Rough figures, taken from calculations and perturbed at random.

We consider the N_{O} defect in rutile SnO2, for which the approximate HSE06 hybrid DFT metastable transition level below conduction band (+1/0) is 2.08 eV.
If you need the transition level above valence band (+1/-3) for C on O's site next to Ga on Hf's site in HfZrO4 (Pc, an ordered alloy), approximate HSE06 hybrid DFT gives 3.18 eV.
In this work, the valence offset (film less substrate) for Fm-3m CaF2(111) on C2/c Bi2Se3O10(110) at the approximate r2SCAN+rVV10 with HSE06 band edges level is -1.55 eV.
At the approximate HSE06 hybrid DFT level, the binding energy (positive if they attract) (Fermi level at the conduction band's bottom) for the B_{Si}–In_{Si} pair in Si-I is about -0.10 eV.
[approximate HSE06 hybrid DFT] The segregation energy (from the interior of Al0.25Ga0.75N) for arsenic occupying the nitrogen site at the boundary between the Al0.25Ga0.75N layer and the underlying GaN(0001) (2.85·10¹⁴ at./cm²) is about -0.34 eV.
For the Ge–vacancy pair moving on the Si sublattice in 3C-SiC (q = 0, unpaired electrons: 2), the top of the highest hop in which the guest moves at the approximate r2SCAN meta-GGA level of theory is 4.85 eV.
Within the approximate r2SCAN meta-GGA approximation, the segregation energy (from the interior of In0.5Ga0.5P) for Cu_i at the In0.5Ga0.5P/GaAs(001) heterointerface (0.78·10¹⁴ at./cm²) takes the value about -0.04 eV.
The metastable transition level above valence band (+2/+1) obtained with approximate r2SCAN meta-GGA for Al on Mg's site next to Ga on Mg's site in MgO (Fm-3m) is 4.99 eV.
For F in an interfacial interstitial site of the Si-on-Si0.75Ge0.25(001) heterostructure (1.66·10¹⁴ at./cm²) (remark: the alloy is an ordered stand-in), the segregation energy (from the interior of Si0.75Ge0.25) expected from approximate HSE06 hybrid DFT is about -0.07 eV.
